Values estimated by a neural network for possibly hypothetical materials

According to ML-r2SCAN, a CoSr/HfO$_{2}$ stack (remark: a learned potential made the glass; this method failed a lab check) has an effective gate work function φ$_{m}$,eff of 3.3 eV. According to ML-r2SCAN+U, NaMn$_{3}$O$_{6}$ (space group C2/m) has a rigidity modulus of 41 GPa. According to ML-r2SCAN, TbNiGa$_{2}$ (space group Cmcm) has a bulk resistivity at room temperature of 24 μΩ·cm. At the ML model of a dielectric-dependent hybrid + spin-orbit coupling level, a BaHf$_{0.75}$Sn$_{0.25}$O$_{3}$/AgTaO$_{3}$ heterostructure, coherently strained to (001)-oriented SrTiO$_{3}$ (remark: this method failed a lab check) shows a VBO (BaHf$_{0.75}$Sn$_{0.25}$O$_{3}$ − AgTaO$_{3}$) of -0.9 eV. According to ML-r2SCAN with HSE06 band edges, a tantalum-on-palladium antisite defect in Ta$_{2}$Pd$_{3}$Se$_{8}$ (space group Pbam) (remark: further charges may be stable) has a (+/0) CTL above the VBM of 1.0 eV. At the ML-HSE06 + spin-orbit coupling level, an InGaSb (In content 50%)/AlGaAs (Al content 81.25%) heterostructure, coherently strained to (001)-oriented In$_{0.25}$Al$_{0.75}$Sb (remark: this method failed a lab check) shows a VBO (In$_{0.5}$Ga$_{0.5}$Sb − Al$_{0.8125}$Ga$_{0.1875}$As) of 0.6 eV. At the ML-HSE06 level, C$_{15}$H$_{8}$N$_{2}$OS (space group P2$_{1}$) shows a static dielectric constant κ of 4.2. At the ML-r2SCAN+rVV10 level, LiNb$_{4}$Se$_{8}$ (space group C2/m) shows a rigidity modulus of 29 GPa.